Surrogate-model predictions

Formula; Method; Remark; Work of separation [J m⁻²]
Sc2C (0001) (P-3m1)/Ni3B (010) (Pnma) interface; estimated r2SCAN+rVV10; -; 3.99
MgWO4 (11-1) (P2/c)/AgGaS2 (101) (I-42d) interface; estimated r2SCAN+rVV10; -; 0.46
Sb (01-15) (R-3m)/GdAlO3 (001) (Pnma) interface; estimated r2SCAN+rVV10; this method failed a lab check: work of separation; 0.23
ScNi2 (111) (Fd-3m)/KTbS2 (0001) (R-3m) interface; estimated r2SCAN+rVV10; this method failed a lab check: work of separation; 0.44
Zn2V2O7 (110) (C2/m)/Sr2NBr (0001) (R-3m) interface; estimated r2SCAN+rVV10; -; 0.33
Be (10-11) (P63/mmc)/LiGa (111) (Fd-3m) interface; estimated r2SCAN+rVV10; -; 1.25
Tc (10-10) (P63/mmc)/ZnO (11-20) (P63mc) interface; estimated r2SCAN+rVV10; this method failed a lab check: work of separation; 2.11
FeSn (20-21) (P6/mmm)/TaB2 (10-11) (P6/mmm) interface; estimated r2SCAN+rVV10; -; 2.39